At the ML-r2SCAN level, the YIn<sub>3</sub>/Si(110) interface shows an interfacial energy per unit area (γ<sub>int</sub>) of 0.71 J/m².
At the ML-r²SCAN+rVV10 level, Cs<sub>2</sub>Si<sub>5</sub>Bi<sub>2</sub>S<sub>15</sub> (P-1, triclinic) shows a conduction-band effective mass of 2.35 m_e.
According to an ML model of the study of a defect (r²SCAN+rVV10, against HSE06's band edges), a platinum interstitial defect in In<sub>7</sub>GaP<sub>8</sub> (F-43m, cubic) (remark: further charges may be stable) has a defect formation energy (DFE) with E<sub>F</sub> at the center of the band gap, under defect-favoring growth conditions of 2.28 eV.
At the ML-r2SCAN level, the (311) surface of La8Au2Ga (C2/m) shows a work function Φ of 2.99 eV.
At the ML-r2SCAN level, a neutral O vacancy in CuCd4O5 (P-1) (O-rich) shows a formation enthalpy of 2.27 eV.
At the ML-r²SCAN+rVV10 level, the interface between Ti(0001) and LaInO<sub>3</sub>(100) (remark: this method failed a lab check) shows an ideal work of separation of 4.06 J/m².
According to ML-r2SCAN, the AuPb<sub>3</sub>/BeTe(001) interface has an interfacial energy per unit area (γ<sub>int</sub>) of 0.36 J/m².
According to ML-r2SCAN, a neutral missing oxygen atom in CaCd<sub>2</sub>O<sub>3</sub> (Fmmm, orthorhombic) (O-rich) has a formation enthalpy of 3.64 eV.
According to ML-HSE06, the (10-14) surface of La2Th2O7 (R-3m) (from the bulk band edges) has an IP of 6.20 eV.
At the ML-r2SCAN level, the (100) surface of Rh2FeIn (Fm-3m) shows a specific surface energy of 2.02 J/m².
At the ML-r2SCAN level, the (111) surface of LaBeN (Cmcm) shows a work function Φ of 2.43 eV.
At the ML-r²SCAN+rVV10 with HSE06 band edges level, the cubic NaF(100)/cubic BaS(100) heterojunction, coincidence cell 2 shows a valence band discontinuity ΔE<sub>v</sub> (positive if higher in NaF) of -4.03 eV.